Surrogate-model predictions

surrogate r²SCAN+rVV10 predicts that the Ca(111)–WSi2(001) interface (remark: this method has passed no lab check, and failed one on pairs that react) has a separation work of 2.82 J m-2.

surrogate r²SCAN+rVV10 predicts that P63/mmc AuSn(10-11) on P63/mmc PtSb(10-11) has an ideal work of separation (W_sep) of 2.25 J m-2.

surrogate r²SCAN+rVV10 predicts that a film of tetragonal Cu2ZnSiTe4(110) on trigonal MgBe2N2(10-11) has an ideal work of separation (W_sep) of 0.57 J m-2.

surrogate r²SCAN+rVV10 predicts that a film of hexagonal Ru(10-10) on cubic BaF2(110) (remark: this method failed a lab check: work of separation) has an ideal work of separation (W_sep) of 1.03 J m-2.

surrogate r²SCAN+rVV10 gives P-3m1 Ni2In3(10-10) on Fm-3m Cu(100) an ideal work of separation (W_sep) of 2.61 J m-2.

surrogate r²SCAN+rVV10 gives I4/mcm RbN3(001) on F-43m AgI(100) an ideal work of separation (W_sep) of 0.64 J m-2.

surrogate r²SCAN+rVV10 predicts that a film of cubic ScPd3(100) on NaCl-type ThGe(100) has an ideal work of separation (W_sep) of 2.98 J m-2.

surrogate r²SCAN+rVV10 predicts that a film of cubic LuS(100) on hexagonal Re(10-10) has an ideal work of separation (W_sep) of 2.54 J m-2.

surrogate r²SCAN+rVV10 predicts that P63/mmc Ti2InN(0001) on R3c BiAlO3(11-20) (remark: this method failed a lab check: work of separation) has an ideal work of separation (W_sep) of 4.37 J m-2.

surrogate r²SCAN+rVV10 predicts that a film of β-PbF2(111) on cubic GeTe(100) has an ideal work of separation (W_sep) of 0.36 J m-2.

surrogate r²SCAN+rVV10 gives a film of orthorhombic ScGe2(010) on cubic TiC(100) an ideal work of separation (W_sep) of 2.06 J m-2.

surrogate r²SCAN+rVV10 predicts that Sr(111) on TiO2-ended BaTiO3(001) (cubic perovskite structure) (remark: this method failed a lab check: a work of adhesion's change between two substrates) has a separation work of 2.35 J m-2.

surrogate r²SCAN+rVV10 predicts that a film of γ′-Cu3Al(100) on C15 NdMg2(111) has an ideal work of separation (W_sep) of 2.36 J m-2.

surrogate r²SCAN+rVV10 gives Fm-3m Fe3Si(111) on I4/mcm KN3(100) (remark: this method failed a lab check: work of separation) an ideal work of separation (W_sep) of 0.92 J m-2.

surrogate r²SCAN+rVV10 predicts that Sr(111) on SrO-ended SrTiO3(001) (cubic perovskite structure) (remark: this method failed a lab check: a work of adhesion's change between two substrates) has a separation work of 0.74 J m-2.

surrogate r²SCAN+rVV10 predicts that a film of orthorhombic KAs(001) on hexagonal MoTe2(0001) has an ideal work of separation (W_sep) of 0.36 J m-2.